Neural-network predictions for possibly hypothetical materials

According to ML-r2SCAN with HSE06 band edges, F on O's site in Pb5ZrTi4O15 (Cmm2) (in the growth that favours it most) (remark: further charges may be stable) has an E_form (EF at midgap) of 0.00 eV. At the ML-r²SCAN level, the (110) surface of CuBi (P4/mmm) shows an E_vac − EF of 4.16 eV.